# Properties predicted by machine learning

We ran ML-HSE06 on interstitial Ga in Ga2Se3 in P61 (remark: further charges may be stable) and found that its trap level E_t − E_v (+/0) is 1.79 eV. We ran ML-r²SCAN on amorphous Ge49Sc30S21 (remark: a learned potential made the glass) and found that its dielectric constant κ (static) is 22.1. When the KNbO3/CaSn0.25Hf0.75O3 heterojunction on a (001) KTa0.75Nb0.25O3 substrate is calculated with an ML model of a dielectric-dependent hybrid + SOC (remark: this method failed a lab check), the E_v(KNbO3) - E_v(CaHf0.75Sn0.25O3) is 0.56 eV. When Co9Si5Ni6Mo6W4 in P4/nmm is calculated with ML-r²SCAN, the Drude plasma frequency is 2.24 eV. We ran ML-r²SCAN on Ti4CoGa11 in Pmc21 and found that its estimated energy band gap is 0.00 eV. We ran ML-r²SCAN on amorphous Y61Si39 oxynitride with 12% N (remark: a learned potential made the glass) and found that its dielectric constant κ (static) is 13.6. We ran ML-r²SCAN on PrAl22O34 in P1 and found that its effective mass of electrons is 0.80 mₑ. When Cs2La3TcH3Cl12 in P21/c is calculated with ML-r²SCAN+rVV10, the bulk modulus K is 21.9 GPa. When IrInS2 in I-42d is calculated with ML-r²SCAN, the orientation-averaged linear expansion coefficient α(300 K) is 6.0 ×10⁻⁶ K⁻¹. We ran ML-r²SCAN+rVV10 with HSE06 band edges on 1L-WSSe (S side down) on a Rh (111) electrode (remark: this method failed a lab check) and found that its barrier height Φ_Bn is 0.80 eV. When the GaP0.0625As0.9375/Zn0.3125Mg0.6875S0.875Te0.125 heterojunction on a (110) GaAs substrate is calculated with ML-HSE06 + SOC (remark: this method failed a lab check), the E_c(Zn0.3125Mg0.6875S0.875Te0.125) - E_c(GaAs0.9375P0.0625) is 0.32 eV. We ran ML-r²SCAN on Mg3Zn2H5Pd2Pt3 in F-43m and found that its estimated energy band gap is 0.00 eV. When Ca2ZnWO6 in Ibam is calculated with ML-r²SCAN (remark: without LO-TO splitting), the top zone-centre optical mode is 855 1/cm. When Ba2Sr2Ti3GeO12 in R3m is calculated with ML-r²SCANh, the ε_∞ is 4.98. When amorphous Ti50Te41Sb9 is calculated with ML-r²SCAN+rVV10 (remark: a learned potential made the glass), the mass density ρ_m is 5.38 g/cm^3. We ran ML-HSE06 on Na2CdGeSe3S in C2/c and found that its estimated energy band gap is 2.52 eV. When Fr3Hg2Mo2Cl2F17 in P21 is calculated with ML-HSE06, the ε_∞ is 2.41. When Ba6HfTe4S6 in P-3 is calculated with ML-r²SCAN+rVV10 (remark: without LO-TO splitting), the top zone-centre optical mode is 341 1/cm. When Y6MoIr in Amm2 is calculated with ML-r²SCAN, the elastic shear modulus is 26.1 GPa. When Y4N2Te2S in C2/m is calculated with ML-r²SCAN and r²SCAN+rVV10, the low-frequency dielectric constant is 16.6. When ordered ScMg1.5Hg1.5 in R3m is calculated with ML-r²SCAN, the Drude plasma frequency is 4.40 eV. When K2RbLi3As2 in Cmc21 is calculated with ML-r²SCAN+rVV10, the hole effective mass m_h* is 1.39 mₑ. We ran an ML model of a learned potential on amorphous Si0.62Al0.32Ti0.06O1.2N0.42 and found that its ρ_mass is 2.68 g/cm^3. When amorphous Ca50Si42Al8 oxynitride with 32% N is calculated with ML-r²SCAN with HSE06's shift (remark: a learned potential made the glass; this method failed a lab check), the estimated optical gap E_opt from Tauc extrapolation is 4.75 eV.